Estimates from a network trained on simulations for known or invented materials.

[ML-r2SCAN meta-GGA] SrAlB3O7 (Cmme), at 300 K: isotopically pure lattice thermal conductivity = 13.4 W/(m K)
[ML-r2SCAN meta-GGA] C₈H₆O₆Pb (No. 2), temperature: 300: mean lattice thermal conductivity with one isotope of each element at 300 K by the Boltzmann equation in r2SCAN = 1.26 W/(m K)
[ML-r2SCAN meta-GGA] Bi1 Na3 Sb1 Y1 (No. 49): mean lattice thermal conductivity with one isotope of each element at 300 K by the Boltzmann equation in r2SCAN = 0.95 W/(m K)
[ML-r2SCAN+rVV10] Cs2CdSnTe4 (Fddd), temperature: 300: mean lattice thermal conductivity with one isotope of each element at 300 K by the Boltzmann equation in r2SCAN = 0.310 W/(m K)
[ML-r2SCAN meta-GGA] MgAlGaS4 (C2/m): mean lattice thermal conductivity with one isotope of each element at 300 K by the Boltzmann equation in r2SCAN = 7.1 W/(m K)
[ML-r2SCAN meta-GGA] F14 Mn1 Pd2 Sc2 Zn1 (No. 11), at 300 K: isotopically pure lattice thermal conductivity = 2.24 W/(m K)
[ML-r2SCAN meta-GGA] SrCd2Ge3O9 (P212121): mean lattice thermal conductivity with one isotope of each element at 300 K by the Boltzmann equation in r2SCAN = 1.38 W/(m K)
[ML-r2SCAN meta-GGA] In1 Mg1 N1 Se1 (No. 29): mean lattice thermal conductivity with one isotope of each element at 300 K by the Boltzmann equation in r2SCAN = 16.3 W/(m K)
[ML-r2SCAN+rVV10] P2 Si1 Sr1 (No. 122), temperature: 300: mean lattice thermal conductivity with one isotope of each element at 300 K by the Boltzmann equation in r2SCAN = 2.04 W/(m K)
[ML-r2SCAN+rVV10] In4 S9 Se3 Zn6 (No. 1), at 300 K: isotopically pure lattice thermal conductivity = 7.2 W/(m K)
[ML-r2SCAN+rVV10] TlNbSe3 (P212121), temperature: 300: mean lattice thermal conductivity with one isotope of each element at 300 K by the Boltzmann equation in r2SCAN = 0.69 W/(m K)
[ML-r2SCAN meta-GGA] SrLi₂Ti₂O₇·H₂O (No. 41), at 300 K: isotopically pure lattice thermal conductivity = 2.87 W/(m K)
[ML-r2SCAN+rVV10] Br1 In3 Se4 (No. 63): mean lattice thermal conductivity with one isotope of each element at 300 K by the Boltzmann equation in r2SCAN = 1.17 W/(m K)
[ML-r2SCAN meta-GGA] Pa2SnS6 (C2/c), at 300 K: isotopically pure lattice thermal conductivity = 1.42 W/(m K)
[ML-r2SCAN meta-GGA] La2HfO5 (Pnma), temperature: 300: mean lattice thermal conductivity with one isotope of each element at 300 K by the Boltzmann equation in r2SCAN = 4.0 W/(m K)
[ML-r2SCAN meta-GGA] In1 Li1 O7 P2 (No. 4), at 300 K: isotopically pure lattice thermal conductivity = 2.87 W/(m K)
[ML-r2SCAN+U] Ba1 Cu1 Ni1 O5 Os1 (No. 99), at 300 K: isotopically pure lattice thermal conductivity = 4.8 W/(m K)
[ML-r2SCAN+rVV10] As2 Ga1 Y1 (No. 122): mean lattice thermal conductivity with one isotope of each element at 300 K by the Boltzmann equation in r2SCAN = 1.51 W/(m K)
[ML-r2SCAN+rVV10] BaV2O6 (C2/m): mean lattice thermal conductivity with one isotope of each element at 300 K by the Boltzmann equation in r2SCAN = 2.32 W/(m K)
[ML-r2SCAN meta-GGA] K2Rb2Ca2GeO12 (P-1), at 300 K: isotopically pure lattice thermal conductivity = 1.35 W/(m K)
[ML-r2SCAN meta-GGA] RbLi2HoBe2FeO6 (C2/m), at 300 K: isotopically pure lattice thermal conductivity = 3.8 W/(m K)
[ML-r2SCAN meta-GGA] Ge4 Mo1 O14 W1 (No. 79), at 300 K: isotopically pure lattice thermal conductivity = 5.5 W/(m K)
[ML-r2SCAN+U] F6 Pu1 Rb1 Tl1 (No. 163), at 300 K: isotopically pure lattice thermal conductivity = 0.60 W/(m K)
[ML-r2SCAN+U] Co1 Gd1 In4 O11 Pb2 (No. 62), at 300 K: isotopically pure lattice thermal conductivity = 1.83 W/(m K)